Estimated by a model fitted to DFT

crystal  functional  remark  work of separation [J/m²]
tetragonal TaO2(101) on a hexagonal YB2(10-11) substrate  ML-predicted r2SCAN+rVV10  -  2.73
Sb(0001) deposited on CaO(110)  ML-predicted r2SCAN+rVV10  this method failed a lab check: a work of adhesion's change between two substrates  0.65
tetragonal Pd4Se(110) on a monoclinic Nb2O5(100) substrate  ML-predicted r2SCAN+rVV10  this method failed a lab check: work of separation  1.26
Pt(111) deposited on Al-terminated Ti3AlC2(0001)  ML-predicted r2SCAN+rVV10  this method has passed no lab check, and failed one on pairs that react  4.86
Pm-3m TbMg(110) on Pm-3m TmMg(100)  ML-predicted r2SCAN+rVV10  -  2.07
tetragonal W5Si3(110) on a face-centered cubic Ni(110) substrate  ML-predicted r2SCAN+rVV10  -  5.26
fcc Au(100) on a pyrite-type PtAs2(100) substrate  ML-predicted r2SCAN+rVV10  this method failed a lab check: work of separation  2.05
orthorhombic Mg2SiO4(100) on a spinel Co3O4(111) substrate  ML-predicted r2SCAN+rVV10  -  1.87
hexagonal K3P(10-10) on an orthorhombic AlGaN2(100) [wurtzite (11-20)] substrate  ML-predicted r2SCAN+rVV10  -  0.74
Zn(0001) deposited on SnO(001)  ML-predicted r2SCAN+rVV10  this method failed a lab check: a work of adhesion's change between two substrates  0.41
orthorhombic PtGe(001) on a L12 VRh3(100) substrate  ML-predicted r2SCAN+rVV10  -  3.85
tetragonal Ta2Ni(101) on an orthorhombic ZrTe5(010) substrate  ML-predicted r2SCAN+rVV10  -  2.31
CuPd(110) on Ti-ended Ti2SnC(0001) (211 MAX structure)  ML-predicted r2SCAN+rVV10  this method has passed no lab check, and failed one on pairs that react  4.64
Ti(0001) deposited on NaTaO3(001)  ML-predicted r2SCAN+rVV10  this method failed a lab check: a work of adhesion's change between two substrates  2.64
P-3m1 HfTe2(0001) on Fm-3m K2PtCl6(111)  ML-predicted r2SCAN+rVV10  this method failed a lab check: work of separation  0.26
tetragonal Cu2CdSnS4(001) on a cubic AlAs(100) substrate  ML-predicted r2SCAN+rVV10  -  1.07